Approximate values: calculated results with some random noise added.

For vacancy-mediated tin diffusion on the titanium sublattice in hexagonal Ti (P6$_{3}$/mmc, No. 194, hcp), the E$_{bind}$ of the vacancy-impurity complex (attractive if > 0) at the approximate r2SCAN level of theory is 0.16 eV.
Based on approximate r2SCAN, the upper limit on E$_{mig}$ for 3D diffusion for cobalt hopping between interstitial positions in trigonal La$_{2}$O$_{3}$ (P$\bar{3}$m1, No. 164, hexagonal, charge state 0, unpaired electrons: 1) is estimated at 0.3 eV.
Turning to the lutetium–silicon complex ($\mathrm{Lu_{Hf}}$–$\mathrm{Si_{Hf}}$) in monoclinic HfO$_{2}$ (remark: some electrons of Lu_Hf–Si_Hf(-2) may be the host's own), the approximate HSE06 (−/2−) CTL above the VBM amounts to about 4.9 eV.
With exchange and correlation described by approximate r2SCAN, the shift in the band lineup of Ge with respect to Si for Pb in place of Ge or Si at the interface of Ge on Si(110) (1.59×10¹⁴ per cm²) is 0.0 eV.
In approximate r2SCAN+rVV10 with HSE06 band edges, the barrier height for holes going from PtSTe to Mo$_{0.25}$W$_{0.75}$Se$_{2}$ associated with a Mo$_{0.25}$W$_{0.75}$Se$_{2}$/PtSTe van der Waals heterostructure (remark: this method failed a lab check: barrier for holes) is -0.34 eV.
The short answer is that the approximate r2SCAN (VASP, relaxed, spin orbit: False) electron injection barrier shift for substitutional Sb on Si site 1 (2 Ge and 2 Si neighbors) in layer 5 of the a-Ti$_{0.50}$(Si,Ge)0.50/Si$_{0.5}$Ge$_{0.5}$ interface (sample 2) is -0.54 eV.
Entry for B on C's site next to S on C's site in C (Fd-3m): approximate HSE06 binding energy E$_{b}$ for neutral pair from neutral constituents (isolated defects minus complex) = about 5.66 eV.
The approximate HSE06 data give the three-dimensional migration energy for vanadium hopping between interstitial positions in cubic Al$_{5}$Y$_{3}$O$_{12}$ (Ia$\bar{3}$d, No. 230, garnet, charge state +4, unpaired electrons: 1) (remark: In r2SCAN a form with the displaced host atom further from the guest, or the host further rearranged, lies up to 0.2 eV below the lowest compact form) as 1.75 eV.
